ZrGaSe (P-3m1) by ML-r2SCAN+rVV10 → predicted VBM–CBM gap 0.00 eV
LuCrOS2 (C2/m) by ML-DFT-r2SCAN → predicted VBM–CBM gap 0.71 eV